Output of a DFT surrogate (not first-principles results)

crystal  theory  remark  mass density ρm [g cm⁻³]
amorphous Ga28Ge16S56  ML-r2SCAN+rVV10  a learned potential made the glass  3.51
a-Lu₀.₄₅W₀.₂₉Ge₀.₁₈Al₀.₀₈O₂.₀₂  ML-r2SCAN+rVV10  a learned potential made the glass  6.86
amorphous Si35Ca31Zn22Ga12 oxide  ML-r2SCAN+rVV10  a learned potential made the glass  3.48
a-Zn₀.₆₂Ga₀.₂₇Mg₀.₁₁O₁.₁₄  ML-r2SCAN+rVV10  a learned potential made the glass  5.13
amorphous silicon zinc oxynitride (Si₀.₇₄Zn₀.₂₆O₁.₆₁₃N₀.₀₈₅)  ML-r2SCAN+rVV10  a learned potential made the glass  2.83
amorphous silicon lanthanum yttrium oxynitride (Si₀.₇₇La₀.₁₄Y₀.₀₉O₁.₁₀₅N₀.₅₂)  ML-r2SCAN+rVV10  a learned potential made the glass  3.55
a-Al₀.₆₅Zr₀.₃₂Mg₀.₀₃O₁.₆₅  ML-r2SCAN+rVV10  a learned potential made the glass  4.05
glassy Si33.5Ca10.6O12.9N43.1  ML-r2SCAN+rVV10  a learned potential made the glass  2.94